Neural-network predictions

Formula; Symmetry; Theory; Remark; Result
Mg3Sc5Te6Pd3; P21; ML-DFT (r2SCAN); -; bulk modulus 66 GPa
Ga2AsP(110) with an Au2Ga overlayer; -; ML-DFT (r2SCAN); -; interface energy 0.6 J/m²
intermetallic Er6Ni2Pd5W3; F-43m; ML-DFT (r2SCAN); without LO-TO splitting; highest zone-center phonon 241 cm⁻¹
Li13P4N10Cl3; Fm-3m; ML-DFT (r2SCAN); -; hole mass 2.3 m_e